compound & space group & system & method & remark & result \\
\hline
KClO4 & Pnma & - & ML-HSE & - & estimated Eg 8.18 eV \\
F-43m SiC(110) on Fm-3m RbF(100) & - & - & ML-r2SCAN+rVV10 with HSE06 band edges & - & band offset VBM(film) − VBM(substrate) 3.90 eV \\
CdSe & P63mc & Se migration by the interstitial mechanism, path: the easiest & ML-r2SCAN on a learned potential's paths & - & E_mig 0.26 eV \\
crystalline PtTiN2 electrode on amorphous ZrO2, interfacial oxygen 4.5 nm⁻² & - & - & ML-r²SCAN & a learned potential made the glass & unrelaxed W_sep 4.26 J/m2 \\
Mg2ClVO6 & R3 & - & ML-r2SCAN+U and HSE06 & - & high-frequency relative permittivity 3.77 \\
intermetallic Sc2RuSn & F-43m, No. 216 & - & ML-HSE & - & formation energy -0.59 eV atom⁻¹ \\
intermetallic Mg6In2Al & P-62m, No. 189 & - & ML-r²SCAN & - & Drude plasma frequency 5.81 eV \\
FV2N & Cmmm, No. 65 & - & ML-PBEsol with spin–orbit coupling & - & ρ(300 K) 36.8 μΩ cm \\
intermetallic SmMg2Cu9 & P63/mmc, No. 194 & - & ML-r²SCAN & - & ρ(300 K) 18.4 μΩ cm \\
CuTe3 (copper telluride) & R-3m, No. 166 & (01-12)-oriented surface & ML-r2SCAN+rVV10 & - & specific surface energy 0.35 J/m2 \\
CrV2O6 (chromium vanadium oxide) & Pc, No. 7 & neutral vacancy on the O sublattice, oxygen-rich environment & ML-r2SCAN+U & - & E_f 2.99 eV \\
glassy Si24.2P6.1Zr1.9O67.7 & - & - & ML-r²SCAN & a learned potential made the glass & static k value 4.36 \\